Approximate values from a learned model for materials that may not exist:

Calculations on Ti6Ni5Co in C2/m with ML-r2SCAN meta-GGA yield a rms Fermi velocity of 2.1 ×10⁵ m/s.

Calculations on La3Ni13B2 in P6/mmm with ML-r2SCAN meta-GGA yield a rms Fermi velocity of 2.6 ×10⁵ m/s.

With ML-r2SCAN meta-GGA, we obtain for Ba6AlN in R-3 a rms Fermi velocity of 2.1 ×10⁵ m/s.

Calculations on Mg6Zn8SiNi in P4/mmm with ML-r2SCAN meta-GGA yield a rms Fermi velocity of 9 ×10⁵ m/s.

Calculations on BaLa3Se3 in Pm-3n with ML-r2SCAN meta-GGA yield a rms Fermi velocity of 4.2 ×10⁵ m/s.

Calculations on V3PtTi2 in P4/mmm with ML-r2SCAN meta-GGA yield a rms Fermi velocity of 2.7 ×10⁵ m/s.

With ML-r2SCAN meta-GGA, we obtain for Mn11B5 in Pm-3m a rms Fermi velocity of 1.4 ×10⁵ m/s.

Calculations on Ca2HfAlN in P4/mmm with ML-r2SCAN+rVV10 yield a rms Fermi velocity of 3.6 ×10⁵ m/s.

With ML-r2SCAN meta-GGA, we obtain for GaAg2Bi2 in P4/nmm a rms Fermi velocity of 9 ×10⁵ m/s.

With ML-r2SCAN meta-GGA, we obtain for ScHfIrCu in F-43m a rms Fermi velocity of 4.7 ×10⁵ m/s.

With ML-r2SCAN meta-GGA, we obtain for Y2Sc2Sb2PSe in Amm2 a rms Fermi velocity of 4.9 ×10⁵ m/s.

Calculations on Y12Zr3Ge3SbTe17 in Cm with ML-r2SCAN+rVV10 yield a rms Fermi velocity of 4.2 ×10⁵ m/s.

With ML-r2SCAN meta-GGA, we obtain for MnRh2Zn in Pmm2 a rms Fermi velocity of 3.6 ×10⁵ m/s.

Calculations on ZrNiY in Cmcm with ML-r2SCAN meta-GGA yield a rms Fermi velocity of 3.1 ×10⁵ m/s.

With ML-r2SCAN meta-GGA, we obtain for V3Mg2Pt3 in Immm a rms Fermi velocity of 3.1 ×10⁵ m/s.

Calculations on VTc2Sb in Fm-3m with ML-r2SCAN+rVV10 yield a rms Fermi velocity of 3.2 ×10⁵ m/s.